Rough figures, taken from calculations and perturbed at random

Crystal & Space group & System & Method & Remark & Result \\
\hline
cubic silicon (Si) & Fd-3m, no. 227 & diffusion of interstitial fluorine, diamond-cubic, 1- charge state & approximate r2SCAN meta-GGA & - & 3D migration energy barrier Em 0.07 eV \\
cubic molybdenum (Mo) & Im-3m, no. 229 & vacancy-assisted diffusion of substitutional manganese on molybdenum sites, bcc & approximate r2SCAN meta-GGA & - & 3D migration energy barrier Em 1.46 eV \\
monoclinic zirconia (ZrO2) & P21/c, no. 14 & diffusion of interstitial ruthenium, monoclinic, 1+ charge state, unpaired electrons: 1 & approximate r2SCAN meta-GGA & - & E_mig within the (1 0 0) plane 2.91 eV \\
monoclinic gallium oxide (Ga2O3) & C2/m, no. 12 & diffusion of interstitial germanium, β-phase, 2+ charge state & approximate r2SCAN meta-GGA & - & Em along [0 1 0] 0.79 eV \\
cubic cobalt disilicide (CoSi2) & Fm-3m, no. 225 & vacancy-assisted diffusion of substitutional phosphorus on silicon sites, fluorite-type & approximate r2SCAN meta-GGA & - & 3D migration energy barrier Em 2.4 eV \\
cubic scandium oxide (Sc2O3) & Ia-3, no. 206 & diffusion of interstitial lithium, bixbyite, 1+ charge state & approximate r2SCAN meta-GGA & - & 3D migration energy barrier Em 0.29 eV \\
hexagonal titanium (Ti) & P63/mmc, no. 194 & diffusion of interstitial carbon, hcp & approximate r2SCAN meta-GGA & - & E_mig within the (0 0 1) plane 1.97 eV \\
CaF2 & Fm-3m & Co migration by the interstitial mechanism, fluorite-type, charge +1, unpaired electrons: 2 & approximate r2SCAN meta-GGA & - & 3D migration energy barrier Em 1.42 eV \\
monoclinic alumina (Al2O3) & C2/m, no. 12 & vacancy-assisted diffusion of substitutional chlorine on oxygen sites, θ-phase, 1+ charge state & approximate HSE06 hybrid DFT & At the highest saddle the closed shell isn't the lowest electronic state & Em along [0 1 0] 4.44 eV \\
orthorhombic disilicon dinitride oxide (Si2N2O) & Cmc21, no. 36 & diffusion of interstitial calcium, orthorhombic, 2+ charge state & approximate HSE06 hybrid DFT & - & Em along [0 0 1] 1.37 eV \\
hexagonal silicon carbide (SiC) & P63mc, no. 186 & diffusion of interstitial hydrogen, 4H, 1+ charge state & approximate r2SCAN meta-GGA & - & E_mig within the (0 0 1) plane 0.07 eV \\
HfSiO4 & I41/amd & Cu migration by the interstitial mechanism, zircon-type, charge +1 & approximate HSE06 hybrid DFT & - & Em along [0 0 1] 0.04 eV \\
Ag & Fm-3m & Cu migration by the vacancy mechanism, fcc, on Ag's site, paired with a vacancy of Ag & approximate r2SCAN meta-GGA & - & 3D migration energy barrier Em 0.85 eV \\
Si3N4 & P63/m & Ca migration by the interstitial mechanism, β-phase, charge +2 & approximate r2SCAN meta-GGA & - & Em along [0 0 1] 0.15 eV \\
Au & Fm-3m & H migration by the interstitial mechanism, fcc & approximate r2SCAN meta-GGA & - & 3D migration energy barrier Em 0.28 eV \\
cubic zinc telluride (ZnTe) & F-43m, no. 216 & vacancy-assisted diffusion of substitutional selenium on tellurium sites, zinc-blende, neutral charge state & approximate r2SCAN meta-GGA & - & 3D migration energy barrier Em 2.08 eV \\
hexagonal molybdenum disulfide (MoS2) & P63/mmc, no. 194 & diffusion of interstitial chromium, bulk 2H, 1+ charge state, unpaired electrons: 5 & approximate r2SCAN meta-GGA & - & E_mig within the (0 0 1) plane 0.63 eV \\
cubic carbon (C) & Fd-3m, no. 227 & diffusion of interstitial sulfur, diamond-cubic, neutral charge state & approximate r2SCAN meta-GGA & - & 3D migration energy barrier Em 3.72 eV \\
cubic copper (Cu) & Fm-3m, no. 225 & diffusion of interstitial oxygen, fcc & approximate r2SCAN meta-GGA & - & 3D migration energy barrier Em 0.63 eV \\
hexagonal gallium nitride (GaN) & P63mc, no. 186 & diffusion of interstitial palladium, wurtzite, neutral charge state & approximate r2SCAN meta-GGA & - & E_mig within the (0 0 1) plane 0.57 eV \\
orthorhombic hafnium oxide (HfO2) & Pca21, no. 29 & diffusion of interstitial nickel, polar orthorhombic, neutral charge state & approximate r2SCAN meta-GGA & - & Em along [0 0 1] 0.7 eV \\
tetragonal germanium dioxide (GeO2) & P42/mnm, no. 136 & diffusion of interstitial lithium, rutile, 1+ charge state & approximate r2SCAN meta-GGA & - & Em along [0 0 1] 0.38 eV \\
GaSb & F-43m & B migration by the vacancy mechanism, zinc-blende, on Ga's site, paired with a vacancy of Ga, charge -3 & approximate HSE06 hybrid DFT & - & 3D migration energy barrier Em 2.73 eV \\
orthorhombic yttrium fluoride (YF3) & Pnma, no. 62 & diffusion of interstitial hydrogen, orthorhombic, 1- charge state & approximate r2SCAN meta-GGA & - & 3D migration energy barrier Em 0.11 eV \\
cubic yttrium oxide (Y2O3) & Ia-3, no. 206 & vacancy-assisted diffusion of substitutional boron on yttrium sites, bixbyite, 3- charge state & approximate r2SCAN meta-GGA & - & 3D migration energy barrier Em 3.08 eV \\
hexagonal zinc oxide (ZnO) & P63mc, no. 186 & vacancy-assisted diffusion of substitutional lithium on zinc sites, wurtzite, 3- charge state & approximate HSE06 hybrid DFT & The guest and the vacancy have formal charges of one sign, so they may repel, and be kept together only by the definition & E_mig within the (0 0 1) plane 1 eV \\
cubic magnesium oxide (MgO) & Fm-3m, no. 225 & diffusion of interstitial sulfur, rock-salt, neutral charge state & approximate HSE06 hybrid DFT & - & 3D migration energy barrier Em 0.96 eV \\
cubic zinc sulfide (ZnS) & F-43m, no. 216 & vacancy-assisted diffusion of substitutional aluminum on zinc sites, zinc-blende, 1- charge state & approximate HSE06 hybrid DFT & - & 3D migration energy barrier Em 1.58 eV \\
cubic boron nitride (BN) & F-43m, no. 216 & vacancy-assisted diffusion of substitutional sulfur on nitrogen sites, zinc-blende, 2+ charge state & approximate r2SCAN meta-GGA & - & 3D migration energy barrier Em 7.39 eV \\
AlAs & F-43m & vanadium migration by the interstitial mechanism, zinc-blende, charge 0, unpaired electrons: 5 & approximate r2SCAN meta-GGA & - & 3D migration energy barrier Em 0.51 eV \\
tetragonal strontium titanate (SrTiO3) & I4/mcm, no. 140 & diffusion of interstitial lithium, tetragonal, 1+ charge state & approximate r2SCAN meta-GGA & - & 3D migration energy barrier Em 0.21 eV \\
BAs & F-43m & Ar migration by the interstitial mechanism, zinc-blende, charge 0 & approximate r2SCAN meta-GGA & - & 3D migration energy barrier Em 1.53 eV \\